Task: estimate the ML-r²SCAN+rVV10 with HSE06 band edges result for Sn on Sb's site in Sb2TeO2 (R3m) (in the growth that favours it most) (remark: further charges may be stable).
Answer: midgap formation energy 0.34 eV

Task: estimate the ML-r²SCAN+rVV10 result for a film of RuAl (110) on TiAl-terminated Ti3AlN (001) (antiperovskite type) (remark: this method failed a lab check).
Answer: interface separation energy 4.02 J/m²

Task: estimate the ML-r²SCAN+rVV10 result for Ge (110) [Fd-3m] with a MoO2 (001) [P42/mnm] overlayer, fit 4 (remark: this method failed a lab check).
Answer: work of separation per unit area 1.31 J/m²

Task: estimate the ML-r²SCAN result for LiKSe (Pnma, no. 62).
Answer: predicted band gap E_g 3.19 eV

Q: What does ML-r²SCAN give for the (100) surface of Nb12VAl3 (Pmmm)?
A: The work function Φ is 4.06 eV.

Task: estimate the ML model of a dielectric-dependent hybrid + SOC result for β-AlxIn1−xGaO3 (x = 0.75)/β-Al1.5In0.25Ga0.25O3, (001) orientation, at the in-plane lattice constant of β-Al1.25In0.25Ga0.5O3 (remark: this method failed a lab check).
Answer: band offset VBM(β-Al0.75In0.25GaO3) − VBM(β-Al1.5In0.25Ga0.25O3) 0.27 eV

Q: What does ML-r²SCAN give for lithiotantite (Ta3LiO8)?
A: The high-frequency dielectric constant ε_∞ (r2SCAN) is 4.64.

Task: estimate the ML-r²SCAN+U result for AlAuBiO4 (P2/c, no. 13).
Answer: modulus of rigidity 42.6 GPa

Task: estimate the ML-r²SCAN+rVV10 result for the (001) surface of CaSc2S4 (Pnma).
Answer: surface energy 0.85 J/m²

Task: estimate the ML-r²SCAN+rVV10 result for melt-quenched amorphous 65.5GeO2–14.9Nb2O5–19.5HfO2 (mol%) (remark: a learned potential made the glass).
Answer: formation energy -2.36 eV atom⁻¹

Task: estimate the ML-r²SCAN+D3 result for melt-quenched amorphous Se28As6Te66 (remark: a learned potential made the glass).
Answer: predicted bandgap without tail states 0.94 eV

Q: What does ML-HSE06 + SOC give for In0.3125Ga0.6875As0.0625Sb0.9375/In0.3125Ga0.6875As0.3125Sb0.6875, (001) orientation, at the in-plane lattice constant of In0.125Ga0.875As (remark: this method failed a lab check)?
A: The band offset CBM(In0.3125Ga0.6875As0.3125Sb0.6875) − CBM(In0.3125Ga0.6875As0.0625Sb0.9375) is -0.03 eV.

Task: estimate the ML model of a dielectric-dependent hybrid + SOC result for PbSnO3/BaZrO3, (001) orientation, at the in-plane lattice constant of GdScO3 (remark: this method failed a lab check).
Answer: band offset VBM(PbSnO3) − VBM(BaZrO3) 0.82 eV

Q: What does ML-r²SCAN+rVV10 give for melt-quenched amorphous 70SrO–30ZrO2 (mol%) (remark: a learned potential made the glass)?
A: The volumetric mass density is 4.65 g/cc.

Q: What does ML-r²SCAN give for RbIr2Al6 (Fd-3m)?
A: The modulus of rigidity is 51 GPa.

Q: What does ML-RPBE give for the (10-1) surface of W2NbC2 (C2/c)?
A: The RPBE adsorption energy of H is -0.46 eV.